| Crystal | Space group | Theory | Result |
|---|---|---|---|
| triclinic Bi3 Ga5 Na2 Te10 | P-1 | ML-DFT-r2SCAN | hole mass 0.8 m_e |
| monoclinic K1 Ni2 O4 | P2_1/m | ML-r²SCAN+U+rVV10 | hole mass 2.7 m_e |
| monoclinic Rb1 S4 Si1 Y1 | P2_1/m | ML-r²SCAN+rVV10 | hole mass 1.1 m_e |
| monoclinic Al2 Ba3 O16 P4 | P2_1/c | ML-DFT-r2SCAN | hole mass 13 m_e |
| triclinic C38H18O12S2 | P-1 | ML-r²SCAN+rVV10 | hole mass 6 m_e |
| monoclinic C6 F3 K1 N2 O4 | Cc | ML-r²SCAN+rVV10 | hole mass 16 m_e |
| orthorhombic Te2As2H16C15N4 | C222_1 | ML-r²SCAN+rVV10 | hole mass 3 m_e |
| hexagonal Al3 B1 C3 | P6_3cm | ML-DFT-r2SCAN | hole mass 1.6 m_e |
| tetragonal K3 Li2 O8 Rb1 Ta2 | I-42m | ML-DFT-r2SCAN | hole mass 8 m_e |
| rhombohedral Ba6 O18 Sc2 W3 | R-3m | ML-DFT-r2SCAN | hole mass 4 m_e |
| triclinic Br6 In1 Pa1 Tl2 | P-1 | ML-r²SCAN+U+rVV10 | hole mass 8 m_e |
| monoclinic Bi1 Cl1 Mn1 Se2 | C2/m | ML-r²SCAN+rVV10 | hole mass 1.1 m_e |
| orthorhombic Cr1 F5 Tl2 | Cmcm | ML-DFT-r2SCAN | hole mass 6 m_e |
| K12Rb2As2Se11 | P2/c | ML-DFT-r2SCAN | hole mass 8 m_e |
| Cs9K3Mo2Se4O18 | P-6m2 | ML-DFT-r2SCAN | hole mass 11 m_e |
| orthorhombic Bi4 O7 | Cmcm | ML-DFT-r2SCAN | hole mass 2.7 m_e |
| monoclinic Ge1 Li2 S4 Sn1 | P2_1 | ML-DFT-r2SCAN | hole mass 0.9 m_e |
| trigonal As4 Ga1 Lu1 Sr4 Te1 | P3 | ML-DFT-r2SCAN | hole mass 0.6 m_e |
| Ca10TiSn3PdO20 | C2/c | ML-r²SCAN, averaged at 300 K, over all directions | mean hole effective mass mh* 6 m_e |
| monoclinic C4H8N2O2Mg | P2_1/c | ML-r²SCAN+rVV10 | hole mass 5 m_e |
| monoclinic Br3 Ho1 | C2/m | ML-r²SCAN+rVV10 | hole mass 1.5 m_e |
| RbTlCuCl6 | P312 | ML-r²SCAN+U+rVV10 | hole mass 14 m_e |
| orthorhombic As2 Ba3 Bi3 Cs3 | P2_12_12_1 | ML-r²SCAN+rVV10 | hole mass 1.7 m_e |
| triclinic Ba1 Br8 H2 Zr1 | P-1 | ML-r²SCAN+rVV10 | hole mass 3.0 m_e |
| monoclinic Ba1 Ca1 F7 Ti1 | P2_1/c | ML-r²SCAN+U | hole mass 48 m_e |
| trigonal Cl6 Hf1 K1 Li1 | P-31c | ML-r²SCAN+rVV10 | hole mass 12 m_e |
| rhombohedral In1 Lu1 S2 | R-3m | ML-DFT-r2SCAN | hole mass 0.30 m_e |
| trigonal Ba2(SO4)2·H2O | P3_121 | ML-DFT-r2SCAN | hole mass 13 m_e |
| orthorhombic Cd1 H8 Na2 Pu1 | Pmmn | ML-r²SCAN+rVV10 | hole mass 2.9 m_e |
| orthorhombic H4 N3 Ni1 O6 V1 | Pmm2 | ML-r²SCAN+rVV10 | hole mass 2.3 m_e |
| tetragonal Ag2 F6 Mn1 | P4_2/mnm | ML-r²SCAN+U | hole mass 4 m_e |
| monoclinic Ag1 I1 In2 S3 | Cm | ML-r²SCAN+rVV10 | hole mass 0.9 m_e |